1. amorphous Ge73Zn16In11 oxide: ML-r²SCAN+rVV10 (remark: a learned potential made the glass) Young's modulus 64 GPa